Rough figures, taken from calculations and perturbed at random

[approximate r2SCAN meta-GGA] bcc tantalum [Im-3m, no. 229], V_{Ta}-mediated Mo_{Ta} diffusion: energy barrier for three-dimensional migration = 0.82 eV
[approximate HSE06 hybrid DFT] zinc-blende Si0.5Ge0.5 [F-43m, no. 216], Sn_{Ge}–V_{Si}, an ordered alloy (remark: Sn_Ge(0) can rearrange into a lower defect): binding energy E_b for Fermi level in the middle of the gap (isolated defects minus complex) = 0.88 eV